Machine-learning estimates for real and hypothetical materials

| formula | symmetry | system | method | remark | result |
|---|---|---|---|---|---|
| amorphous SiO2/HfO2 with a dipole layer of Ti oxide | - | - | ML-r2SCAN | a learned potential made the glass; this method failed a lab check; the HfO2 is largely crystalline | gate threshold voltage shift -0.09 V |
| RbCsS | Pnma, no. 62 | V_Cs^{0}, Cs-rich | ML-r2SCAN+rVV10 | - | defect formation energy 2.9 eV |
| MnSn2 | C2/m | Mn migration by the vacancy mechanism, path: the easiest | ML-r2SCAN on a learned potential's paths | - | E_m 1.0 eV |
| InAlP (87.5% In)/AlSb interface on In0.125Al0.875Sb(001) | - | - | ML-HSE06 + spin-orbit coupling | this method failed a lab check | valence band step from AlSb to In0.875Al0.125P -0.3 eV |